Formula, Space group, Theory, Mean atomic volume [A^3/atom]
monoclinic bismuth orthophosphate, Cc, ML-r2SCAN, 13